| formula | functional | remark | energy of formation [eV per atom] |
|---|---|---|---|
| amorphous germanium-antimony-selenium-sulfur (8 at.% Ge, 30 at.% Sb, 47 at.% Se and 15 at.% S) | ML-r2SCAN+rVV10 | a learned potential made the glass | -0.2 |
| nickel-silicon-boron metallic glass (68 at.% Ni, 9 at.% Si and 23 at.% B) | ML-r2SCAN | a learned potential made the glass | -0.2 |